Surrogate-model predictions

{"formula": "Ni3C (01-12) (R-3c)/Ti3InN (111) (Pm-3m) interface", "xc": "estimated r²SCAN+rVV10", "separation work [J/m²]": 4.48}
{"formula": "V (110) (Im-3m)/ScAlN2 (100) (Pmc21) [wurtzite (11-20)] interface", "xc": "estimated r²SCAN+rVV10", "remark": "this method failed a lab check: work of separation", "separation work [J/m²]": 3.52}
{"formula": "Nb5Se4 (100) (I4/m)/ScAl3 (110) (Pm-3m) interface", "xc": "estimated r²SCAN+rVV10", "separation work [J/m²]": 1.25}
{"formula": "Ru5Si3 (100) (Pbam)/BaTiO3 (100) (Amm2) interface", "xc": "estimated r²SCAN+rVV10", "remark": "this method failed a lab check: work of separation", "separation work [J/m²]": 2.02}
{"formula": "V3Si (100) (Pm-3n)/Ni (100) (Fm-3m) interface", "xc": "estimated r²SCAN+rVV10", "separation work [J/m²]": 5.34}
{"formula": "CaP (10-10) (P-62m)/GaP (110) (F-43m) interface", "xc": "estimated r²SCAN+rVV10", "separation work [J/m²]": 1.22}
{"formula": "TaN (10-10) (P-62m)/Pd3P2S8 (0001) (P-3m1) interface", "xc": "estimated r²SCAN+rVV10", "remark": "this method failed a lab check: work of separation", "separation work [J/m²]": 1.74}
{"formula": "ThNi2 (10-11) (P6/mmm)/DyH2 (110) (Fm-3m) interface", "xc": "estimated r²SCAN+rVV10", "separation work [J/m²]": 1.96}
{"formula": "YSi2 (001) (I41/amd)/BaNbO3 (100) (Pm-3m) interface", "xc": "estimated r²SCAN+rVV10", "separation work [J/m²]": 2.14}
{"formula": "P63mc GaN(10-10) on P-3m1 La2O2S(01-11)", "xc": "estimated r²SCAN+rVV10", "separation work [J/m²]": 1.07}
{"formula": "P63/mmc Mg(0001) on Pnma Co2Si(101)", "xc": "estimated r²SCAN+rVV10", "separation work [J/m²]": 2.86}
{"formula": "CsAu (110) (Pm-3m)/RuSb2 (010) (Pnnm) interface", "xc": "estimated r²SCAN+rVV10", "separation work [J/m²]": 0.83}
{"formula": "WSi2 (001) (I4/mmm)/BaSe (100) (Fm-3m) interface", "xc": "estimated r²SCAN+rVV10", "remark": "this method failed a lab check: work of separation", "separation work [J/m²]": 0.83}
{"formula": "Fm-3m Ac(111) on Fm-3m Co2MnAl(111)", "xc": "estimated r²SCAN+rVV10", "separation work [J/m²]": 3.39}
{"formula": "Sr2Nb5O9 (001) (P4/mmm)/YCu5 (0001) (P6/mmm) interface", "xc": "estimated r²SCAN+rVV10", "separation work [J/m²]": 2.14}
{"formula": "MgBe2N2 (10-11) (P-3m1)/RhF3 (10-14) (R-3c) interface", "xc": "estimated r²SCAN+rVV10", "separation work [J/m²]": 2.21}